Surrogate-model predictions

* cubic V₃Si(100)/tetragonal CoPt(001) junction: surrogate r2SCAN+rVV10 W_sep 4.67 J m-2
* R-3m MgCN2(01-12) on R-3m La2GeI2(0001): surrogate r2SCAN+rVV10 W_sep 0.23 J m-2
* Fm-3m NaI(110) on R-3 TiNb3O6(10-11): surrogate r2SCAN+rVV10 W_sep 0.46 J m-2
* trigonal Ta₂N(0001)/cubic TbHg(111) junction: surrogate r2SCAN+rVV10 W_sep 3.66 J m-2